AuLuO3 (P63cm) / ML-r²SCAN / Tr(κL)/3 of the isotopically pure material at 300 K (BTE, r2SCAN functional) 11 W m-1 K-1
V7Ag8Bi8AsO40 (P21), temperature: 300 / ML-r²SCAN / Tr(κL)/3 of the isotopically pure material at 300 K (BTE, r2SCAN functional) 0.8 W m-1 K-1
BaAg2PbS3 (P21/c), at a temperature of 300 K / ML-r2SCAN+rVV10 / isotopically pure lattice thermal conductivity 0.6 W m-1 K-1
In5Ga5As6Se6 (Pna21), temperature: 300 / ML-r2SCAN+rVV10 / Tr(κL)/3 of the isotopically pure material at 300 K (BTE, r2SCAN functional) 4 W m-1 K-1
Cu2In2O5 (Pna21), at a temperature of 300 K / ML-r²SCAN / isotopically pure lattice thermal conductivity 8 W m-1 K-1
Fr2CdSnTe4 (I-42m), at a temperature of 300 K / ML-r2SCAN+rVV10 / isotopically pure lattice thermal conductivity 0.8 W m-1 K-1
Ca2BiAlO6 (P21/c), at a temperature of 300 K / ML-r²SCAN / isotopically pure lattice thermal conductivity 5 W m-1 K-1
ErNi3O2(SeO3)2Cl (Amm2), at a temperature of 300 K / ML-r²SCAN / isotopically pure lattice thermal conductivity 2.1 W m-1 K-1
AlGa2P3 (I-4m2), temperature: 300 / ML-r2SCAN+rVV10 / Tr(κL)/3 of the isotopically pure material at 300 K (BTE, r2SCAN functional) 59 W m-1 K-1
Cs2RbBiSe3 (P213) / ML-r2SCAN+rVV10 / Tr(κL)/3 of the isotopically pure material at 300 K (BTE, r2SCAN functional) 0.24 W m-1 K-1
Sr5PbTe6 (C2/m) / ML-r²SCAN / Tr(κL)/3 of the isotopically pure material at 300 K (BTE, r2SCAN functional) 3.1 W m-1 K-1
La3InTe6 (Cmc21) / ML-r2SCAN+rVV10 / Tr(κL)/3 of the isotopically pure material at 300 K (BTE, r2SCAN functional) 1.5 W m-1 K-1
AgBi2SbTe2 (I-4m2) / ML-r2SCAN+rVV10 / Tr(κL)/3 of the isotopically pure material at 300 K (BTE, r2SCAN functional) 0.8 W m-1 K-1
Al7Se10 (R32) / ML-r2SCAN+rVV10 / Tr(κL)/3 of the isotopically pure material at 300 K (BTE, r2SCAN functional) 2.9 W m-1 K-1
ThONH (P21/m), temperature: 300 / ML-r2SCAN+rVV10 / Tr(κL)/3 of the isotopically pure material at 300 K (BTE, r2SCAN functional) 11 W m-1 K-1
CdAl2Se4 (Fd-3m), temperature: 300 / ML-r²SCAN / Tr(κL)/3 of the isotopically pure material at 300 K (BTE, r2SCAN functional) 5 W m-1 K-1
Ru3CaSeO6 (R-3c), at a temperature of 300 K / ML-r2SCAN+U / isotopically pure lattice thermal conductivity 9 W m-1 K-1
Rb2PtSeS (P2/m), at a temperature of 300 K / ML-r²SCAN / isotopically pure lattice thermal conductivity 2.4 W m-1 K-1
SrSnSe2 (R32) / ML-r2SCAN+rVV10 / Tr(κL)/3 of the isotopically pure material at 300 K (BTE, r2SCAN functional) 1.2 W m-1 K-1
BaMg2O3 (Cmmm), at a temperature of 300 K / ML-r²SCAN / isotopically pure lattice thermal conductivity 8 W m-1 K-1
SrAl2Sb2Te6S (Pc) / ML-r2SCAN+rVV10 / Tr(κL)/3 of the isotopically pure material at 300 K (BTE, r2SCAN functional) 0.6 W m-1 K-1
Na3TaTe4 (P-43m), temperature: 300 / ML-r2SCAN+rVV10 / Tr(κL)/3 of the isotopically pure material at 300 K (BTE, r2SCAN functional) 0.5 W m-1 K-1
Sr2Ca2ZnCdAs2N2 (P-1) / ML-r2SCAN+rVV10 / Tr(κL)/3 of the isotopically pure material at 300 K (BTE, r2SCAN functional) 2.6 W m-1 K-1
ordered ZnTe0.5S0.5 (Pnnm) / ML-r²SCAN / Tr(κL)/3 of the isotopically pure material at 300 K (BTE, r2SCAN functional) 7 W m-1 K-1
KTaTl2O6 (C2/c), at a temperature of 300 K / ML-r²SCAN / isotopically pure lattice thermal conductivity 2.1 W m-1 K-1
Ba3Sc2UO9 (P-3m1), at a temperature of 300 K / ML-r²SCAN / isotopically pure lattice thermal conductivity 4 W m-1 K-1
Bi7ScV24O72 (C2), at a temperature of 300 K / ML-r²SCAN / isotopically pure lattice thermal conductivity 0.9 W m-1 K-1
Li2GeTe2Se4 (P2) / ML-r2SCAN+rVV10 / Tr(κL)/3 of the isotopically pure material at 300 K (BTE, r2SCAN functional) 1.0 W m-1 K-1
ZnCdGa2Ag2SnS8 (P21/c), at a temperature of 300 K / ML-r2SCAN+rVV10 / isotopically pure lattice thermal conductivity 1.1 W m-1 K-1
TlHoS2 (R-3m), at a temperature of 300 K / ML-r2SCAN+rVV10 / isotopically pure lattice thermal conductivity 2.0 W m-1 K-1
KNa2PSe4 (Fmmm), at a temperature of 300 K / ML-r2SCAN+rVV10 / isotopically pure lattice thermal conductivity 0.5 W m-1 K-1
BiGeSe2I (Cc), temperature: 300 / ML-r2SCAN+rVV10 / Tr(κL)/3 of the isotopically pure material at 300 K (BTE, r2SCAN functional) 1.0 W m-1 K-1